Surrogate-model predictions

ML-r2SCAN+rVV10 run on orthorhombic NiGe (101)/hexagonal Be (10-11) junction finished: work of interfacial separation = 3.26 J/m²
ML-r2SCAN+rVV10 run on cubic YSe (100)/tetragonal Ni2B (101) junction finished: work of interfacial separation = 2.59 J/m²
ML-r2SCAN+rVV10 run on bcc Mo (111)/tetragonal MoSi2 (110) junction finished: work of interfacial separation = 4.36 J/m²
ML-r2SCAN+rVV10 run on C15 YPt2 (111)/cubic Na2Se (111) junction (remark: this method failed a lab check: work of separation) finished: work of interfacial separation = 0.97 J/m²
ML-r2SCAN+rVV10 run on tetragonal CdZnTe2 (001) [zincblende (100)]/tetragonal Sr3Ti2O7 (001) junction finished: work of interfacial separation = 0.62 J/m²
ML-r2SCAN+rVV10 run on hexagonal K3Bi (10-10)/cubic BaF2 (110) junction finished: work of interfacial separation = 0.29 J/m²
ML-r2SCAN+rVV10 run on rhombohedral Bi3Se4 (0001)/tetragonal MoSi2 (001) junction finished: work of interfacial separation = 0.97 J/m²
ML-r2SCAN+rVV10 run on cubic YH2 (111)/cubic Ar (111) junction (remark: this method failed a lab check: work of separation) finished: work of interfacial separation = 0.21 J/m²
ML-r2SCAN+rVV10 run on Pm-3m ScRh3(111) on Im-3m Li(111) finished: work of interfacial separation = 2.32 J/m²
ML-r2SCAN+rVV10 run on orthorhombic YGe3 (010)/tetragonal Zr3Te (100) junction finished: work of interfacial separation = 3.05 J/m²
ML-r2SCAN+rVV10 run on hexagonal Sc5Si3 (0001)/MoSi2-type TaNi2 (110) junction finished: work of interfacial separation = 3.81 J/m²
ML-r2SCAN+rVV10 run on tetragonal Ba3In2O6 (001)/cubic ZnFe2O4 (100) junction finished: work of interfacial separation = 1.57 J/m²